Surrogate-model predictions

Calculations on a film of Nb(110) on SrF2(111) (fluorite type) with ML-r²SCAN+rVV10 (remark: this method failed a lab check: a work of adhesion's change between two substrates) yield a work of separation of 0.6 J/m².